Surrogate-model predictions

Formula	Functional	Remark	Work of separation [J/m²]
monoclinic La₂SiO₅(100)/cubic SrCl₂(110)	ML-estimated r2SCAN+rVV10	-	0.72
Pnma LaGaO3(001) on Pnma LaRhO3(001)	ML-estimated r2SCAN+rVV10	-	3.27
cubic PrCd(100)/trigonal BaMg₂As₂(10-11)	ML-estimated r2SCAN+rVV10	this method failed a lab check: work of separation	1.17
interface between Pd(001) and Re-terminated ReB₂(0001)	ML-estimated r2SCAN+rVV10	this method has passed no lab check, and failed one on pairs that react	4.56
hexagonal Na₃As(0001)/trigonal GaPO₄(0001)	ML-estimated r2SCAN+rVV10	-	2.71
P63/mmc Ti2InN(0001) on P63/mmc NiSb(10-11)	ML-estimated r2SCAN+rVV10	-	3.68
tetragonal In(001)/cubic MnS(100)	ML-estimated r2SCAN+rVV10	this method failed a lab check: work of separation	0.57
tetragonal Mo₂N(100)/rhombohedral SrUO₄(01-12)	ML-estimated r2SCAN+rVV10	this method failed a lab check: work of separation	1.89
cubic LuIr₂(110)/tetragonal NiSi₃P₄(102)	ML-estimated r2SCAN+rVV10	this method failed a lab check: work of separation	3.67
trigonal Co₂AlSi₂(11-20)/cubic Fe(110)	ML-estimated r2SCAN+rVV10	-	4.12
cubic Fe(110)/orthorhombic BiInO₃(010)	ML-estimated r2SCAN+rVV10	this method failed a lab check: work of separation	2.61
orthorhombic ZrSi₂(010)/cubic C(100)	ML-estimated r2SCAN+rVV10	this method failed a lab check: work of separation	5.14